{"compound": "tetragonal BaLa₂Ag(210) surface", "space_group": "P4mm", "method": "ML-RPBE", "E_ad of H using RPBE [eV]": -0.65}
{"compound": "tetragonal Nd₂MoO₆(114) surface", "space_group": "I4₁/acd", "method": "ML-r²SCAN+U", "surface energy [J/m^2]": 0.82}